Approximate values from a learned model for real and hypothetical materials (not calculations).

Within ML-r²SCAN, the Tl3Ru–a-SiO2 interface (remark: a learned potential made the glass; this method failed a lab check) is found to have an effective work function of 3.74 eV.
Within ML-r²SCAN, the FeSb–a-SiO2 interface (remark: a learned potential made the glass; this method failed a lab check) is found to have an effective work function of 4.50 eV.